Machine-learning estimates (not first-principles results).

ML-DFT (r2SCAN) run on Ta2RhIrSn2 (space group Pm) finished: electronic dielectric constant = 17
ML-hybrid DFT (HSE06) run on Cs2WCl2F4 (space group C2/m) finished: estimated energy band gap = 2.3 eV
ML-DFT (r2SCAN) run on Ba2Au2In3 (space group C2/m) finished: bare plasma frequency ω_pl = 3.8 eV
ML-r2SCAN+rVV10 with HSE06 band edges run on CoGe2(110) deposited on ScPO4(110) (remark: this method failed a lab check) finished: barrier height Φ_Bn = 2.0 eV
ML-r2SCAN+rVV10 with HSE06 band edges run on MgWO4(010)/monoclinic ZrO2(11-1) heterojunction finished: ΔE_v (MgWO4 relative to ZrO2) = -0.7 eV
ML-hybrid DFT (HSE06) run on NaV5S8 (space group Cm), vanadium-on-S antisite defect (remark: further charges may be stable) finished: acceptor ionization energy (0/-) = 1.0 eV
ML-hybrid DFT (HSE06) run on Nd3FeGaSe7 (space group P63), Se-on-Fe antisite defect (Se_{Fe}) (remark: further charges may be stable; 4f levels left out) finished: donor level (+/0) above E_v = 0.5 eV
ML-r2SCAN with HSE06 band edges run on NaMg2GaTe4 (space group Pmn21), Mg vacancy, in the growth that favours it most (remark: further charges may be stable) finished: defect formation enthalpy with the Fermi energy at midgap = 1.1 eV
ML-hybrid DFT (HSE06) run on FeSi4As4 (space group P1), Te on the As site (Te_{As}) (remark: further charges may be stable) finished: donor level (+/0) above E_v = 1.7 eV
ML-r2SCAN+rVV10 run on Sn4Se13S20 (space group Pa-3), (100) surface finished: surface formation energy = 0.2 J/m²
ML-HSE06 + SOC run on Al0.75Ga0.25As0.0625Sb0.9375/AlAs0.1875Sb0.8125 on GaSb(001) (remark: this method failed a lab check) finished: ΔE_c (AlAs0.1875Sb0.8125 relative to Al0.75Ga0.25As0.0625Sb0.9375) = -0.1 eV
ML-DFT (r2SCAN) run on ZrWV2(110) surface (space group Fm-3m) finished: WF = 4.3 eV
ML-DFT (r2SCAN) run on amorphous Sr18.5Si17.3Y4.4O59.8 (remark: a learned potential made the glass) finished: E_form = -3.2 eV/atom
ML-HSE06 + SOC run on junction between InxGa1−xAs (x = 0.9375) and GaAs1−xSbx (x = 0.375) on a (001) AlSb substrate (remark: this method failed a lab check) finished: ΔE_v (In0.9375Ga0.0625As relative to GaAs0.625Sb0.375) = -0.4 eV
ML-r2SCAN+rVV10 run on film of BaO(100) on Bi2MgO6(110) (remark: this method failed a lab check) finished: separation work = 1.3 J/m²
ML-r2SCAN+rVV10 run on Ag2HgSe2(130) surface (space group C2/m) finished: ionization potential (IP) = 5.5 eV